These calculated values have been blurred a little, so none is exact

Zr in place of one Hf atom beside a F atom occupying an O site in monoclinic HfO2 was studied in approximate HSE06, where its E(+1/0) − E_VBM equals 5.51 eV.

Within approximate HSE06, Hf on Zr's site next to La on Zr's site in monoclinic ZrO2 (remark: the host may rearrange around Hf_Zr–La_Zr(+1)) is found to have a +2/+1 level relative to the VBM of -0.07 eV.